# Machine-learning estimates for known or invented materials (not first-principles results)

[ML-HSE] CaTiAu₂Sn₂ (No. 122): predicted band gap = 0.51 eV
[ML-HSE] Sr₂SiO₄ (No. 15): predicted band gap = 5.91 eV
[ML-HSE] Na₂CuSiO₄ (No. 31): predicted band gap = 3.77 eV
[ML-HSE] Li₂Ag₂TiTe₄ (No. 121): predicted band gap = 1.72 eV
[ML-HSE] DyAgS₂ (No. 113) (remark: 4f levels left out): predicted band gap = 2.24 eV
[ML-HSE] Li₄Pu₂Sc₄Te₃S₈ (No. 10): predicted band gap = 1.49 eV
[ML-HSE06+D3] In2S5 (C2/c): predicted band gap = 2.08 eV
[ML-HSE] CoAu₂F₈ (No. 14): predicted band gap = 3.00 eV
[ML-HSE] Y₃CO₆ (No. 146): predicted band gap = 4.38 eV
[ML-HSE] Tl₂SeF₄Cl₂ (No. 139): predicted band gap = 3.75 eV
[ML-DD-RSH-CAM with spin-orbit coupling] SrMg(TeO3)2 (Pnma): predicted band gap = 5.67 eV
[ML-G0W0 with spin-orbit coupling] K₁₂Sc₃Al₆In₂RhO₂₄ (No. 6): predicted band gap = 4.18 eV
[ML-HSE] TlGdBeTe3 (Cmcm): predicted band gap = 1.68 eV
[ML-HSE] Mg8Mn8TiSi7O32 (Cm): predicted band gap = 3.83 eV
[ML-HSE] Rb2Pd3S4 (Fmmm): predicted band gap = 2.17 eV
[ML-HSE] La₃LuCu₃C₈ (No. 123): predicted band gap = 0.00 eV
[ML-HSEsol] GaCoO₃ (No. 14): predicted band gap = 3.83 eV
[ML-HSE] FeInF3 (I4/mcm): predicted band gap = 2.43 eV
[ML-HSE] BaCaBeAsP (C222): predicted band gap = 1.04 eV
[ML-HSE] CsAg₂YCl₆ (No. 26): predicted band gap = 4.19 eV
[ML-HSE] SnGe7P16 (Pm): predicted band gap = 1.27 eV
[ML-HSE] Rh5GeAu6 (Pmmn): predicted band gap = 0.00 eV
[ML-DD-r²SCANH with spin-orbit coupling] C₂₅H₂₅BrO₅ (No. 1): predicted band gap = 5.78 eV
[ML-HSE] MgZn7O8 (P3m1): predicted band gap = 2.80 eV